Surrogate-model predictions (not first-principles results).

niobium selenide (Nb3Se2) in I4/mmm; ML-r2SCAN+rVV10; net magnetic moment: 0.00 μB per atom
H2O8S2Zn in P21/c; ML-r²SCAN; distance to the next valence band: 0.00 eV
AtCsPoZn in P42/nmc; ML-r2SCAN shifted to the HSE06 gap with spin–orbit coupling; refractive index at 589 nm (along c): 2.8
Be2VCrSn3Se9 in P4mm; ML-r2SCAN+rVV10; largest spin moment within a sphere: 2.8 μB
LaCoSO6 in P-1; ML-r2SCAN+U; electron mass (along c): 11 m_e
Ca2IO8Rh3 in R3m; ML-r²SCAN; cohesive energy: 4.7 eV/atom
TiSe2(0001) [P-3m1] covered by LaRh(010) [Cmcm]; ML-r2SCAN+rVV10; contact potential: -2.7 eV
NbKrF7 in P-1; ML-r2SCAN+rVV10; electron mass (along c): 8 m_e
LaGaPF in P4/nmm; ML-r²SCAN; sunlight absorbed by an opaque piece: 60 %
potassium triniobate in Cmcm, Ti_Nb, in the growth environment that most promotes this defect; ML-r2SCAN with HSE06 band edges (remark: further charges may be stable); formation energy with Fermi level at valence band top (charge +2): -1.2 eV
CoAl2O4(110) [Fd-3m] covered by MoC(10-11) [P-6m2]; ML-r2SCAN+rVV10; shortest distance across: 1.9 Å
strontium magnesium oxide (Sr3MgO4) in Cmmm; ML-r²SCAN; gap slope with pressure: 6 meV/GPa
Ni3Mo4O12 in R-3; ML-r2SCAN+U shifted to the HSE06 gap; direct absorption at 589 nm: 17 per μm
Ti-Ru-Au compound Ti3Ru2Au in P4/mmm; ML-r²SCAN; reflectance (dip in reflectance): 50 %
Nb2O12SiTeTi in R3; ML-r2SCAN+U+rVV10; estimated least direct gap: 3.2 eV
C15H12FY3O in P21; ML-r2SCAN with spin–orbit coupling; r2SCAN gap with the coupling: 2.6 eV
rubidium thallium tin fluoride (RbTlSnF6) in Fdd2; ML-r2SCAN+U; mean longitudinal polar phonon: 25 meV
GaSe8Sr2TeTlV2 in Cmc21; ML-HSE; estimated band gap with spin-orbit coupling: 1.6 eV
iridium copper cobalt oxide (IrCu3Co4O12) in Im-3; ML-r2SCAN with spin–orbit coupling; valence spin splitting: 0.0 meV
Br2Cl2Na2Sn in I4/mmm; ML-r2SCAN+rVV10 shifted to the HSE06 gap; onset of direct absorption at 1 per μm: 2.3 eV
yttrium ruthenium oxide (Y2RuO7) in P21, neutral V_O; ML-r²SCAN; change of the net moment by a vacancy: 0.87 μB
manganese chromium fluoride (MnCrF6) in R-3, at T = 300 K; ML-r2SCAN+U; lattice thermal diffusivity: 3.5 mm²/s
BGeMoO6 in P42nm, at 300 K; ML-r2SCAN+U; frequency below which heat is carried (50%): 101 cm-1
Mg-Co-Zn compound Mg5Co4Zn in P4/mmm; ML-r²SCAN; plasmonic quality −ε1/ε2 at 633 nm: 0.5